Q: What does ML-HSE06 give for a Sb self-interstitial in SmSbS₃ in P2₁/m, No. 11 (remark: further charges may be stable; 4f levels left out)?
A: The ε(0/-) − E_v is 1.08 eV.

Q: What does ML-r2SCAN give for Sr4LaNi4Ge7 in P-6m2?
A: The bulk modulus is 71 GPa.

Task: estimate the ML-HSE06+D3 result for AuClF₆ in P3, No. 143.
Answer: estimated electronic band gap 3.74 eV

Task: estimate the ML-HSE06 result for Cs₈Na₈Bi₃P₂₁ in P4/mmm, No. 123.
Answer: estimated electronic band gap 1.61 eV

Task: estimate the ML-r2SCAN result for Sc₄O₄Se₃ in Amm2, No. 38.
Answer: effective mass of electrons 0.215 m₀

Task: estimate the ML model of a learned potential result for amorphous Al71Si16Ti13 oxide.
Answer: mass per unit volume 2.94 g cm⁻³

Q: What does ML-r2SCAN give for Y₂MnCo₃Ga₄ in C222, No. 21?
A: The bulk modulus is 99 GPa.

Task: estimate the ML-HSE06 + spin-orbit coupling result for GaSb/In0.875Al0.125P on InP(001) (remark: this method failed a lab check).
Answer: valence band offset (GaSb relative to In₀.₈₇₅Al₀.₁₂₅P) 1.30 eV